Machine-learning estimates, not calculations

At the ML-predicted r2SCAN level, the -2 state of Sn on the Zn site paired with a Zn vacancy in wurtzite ZnO shows a migration barrier of 1.34 eV.
According to ML-predicted HSE06, sulfur substituting for silicon paired with an extra, interstitial nickel atom in silicon (remark: shallow levels aren't counted) has a +2/+1 level, VBM-referenced of 0.39 eV.
At the surrogate HSE06 level, the C_O-H_i complex in rhombohedral LaAlO3 in R-3c shows a charge-neutral pair binding energy of 3.93 eV.
According to surrogate HSE06, the 1NN complex of the Ti_Ga substitutional defect with the Sc_Ga substitutional defect in wurtzite GaN has a binding energy (positive if they attract) (between neutral defects) of 0.13 eV.